Estimates, from a fitted model

# ML-estimated band gap [electron volts]; ML-estimated formation enthalpy [eV per atom]; ML-estimated highest phonon frequency [cm⁻¹]; ML-estimated melting temperature T_m [K]
B3.6Ge0.4C: 2.3, -0.11, 1329, 2205
RbNaB4S7: 3.2, -0.80, 974, 785
Ba0.2Ca1.8FeSbO6 (P21/c): 2.2, -2.48, 738, 1869
Sb₀.₂₅V₀.₇₅OsSe (#14): 0.41, -0.39, 348, 1751
Cs₂O₇Zn₆: 3.4, -1.74, 629, 1497
Li1.96Cu0.04ZnSnSe4: 1.8, -0.90, 362, 1100
CuGa0.19Cr0.81O2: 3.0, -1.70, 719, 1809
Bi₂I₂O₁₁Pb: 2.7, -0.75, 789, 945
Zn0.95Ga0.05P0.1Se0.9: 2.3, -0.79, 317, 1568
Cu₂Ta₃.₉₈Nb₀.₀₂O₁₁: 2.6, -2.60, 881, 1807
Ag₄Co₂O₅Rb₂: 1.6, -0.86, 591, 1039
KH₄C₃S₃N₂.₈₅F₀.₁₅O (#2): 3.7, -0.32, 3130, 478
InGeSbSe4: 1.3, -0.42, 253, 903
Ba₂CrO₆S: 2.8, -2.59, 1049, 1707
Rb3Bi1.8Ho0.2F9: 5.0, -2.77, 478, 959
Cu₂F₂GeSe₃: 1.6, -0.88, 401, 785
LiZnIn2S9B3: 3.0, -0.74, 894, 1064
PbPt0.54Ge0.46O3 (P4mm): 2.1, -1.20, 751, 1228
RuS₁.₈₀₄₈O₀.₁₁₅₂: 1.4, -0.71, 486, 1773
La₄In₀.₉₈Al₀.₀₂SbS₉: 2.1, -1.81, 376, 1508
Zn1.078Cu0.022Ga1.8Ge0.1O4: 4.3, -2.15, 732, 1881
Cl₂O₉PdW: 2.4, -0.59, 1181, 512
B₃H₈O₁₀Rb₃: 6.2, -1.81, 3372, 680
Tl₀.₈Li₀.₂As₅S₈: 2.0, -0.23, 428, 652
YbVS4: 1.2, -1.35, 441, 1370
Gd3.05Tb0.95Te6: 0.54, -1.59, 172, 1705
N₄S₃Tb₄: 1.7, -1.80, 761, 1838
FeTe₀.₁Se₀.₉: 0.70, -0.34, 280, 1238
AsNCl2: 3.9, -0.28, 1045, 282
Ca₂O₈V₂Zn: 3.1, -2.74, 905, 1434
In₃Se₆Tb: 1.0, -1.01, 222, 1269
AgAl₀.₉₉Ga₀.₀₁Te₂: 2.2, -0.43, 317, 1105